{"formula": "HgGa2S4", "sg": "#82", "case": "at a temperature of 300 K", "xc": "ML-r2SCAN+rVV10", "phonon frequency at which cumulative κ_lat reaches 90% of the total [cm-1]": 84}
{"formula": "Ba4HfAs4", "sg": "#218", "case": "at a temperature of 300 K", "xc": "ML-r2SCAN+rVV10", "phonon frequency at which cumulative κ_lat reaches 90% of the total [cm-1]": 56.0}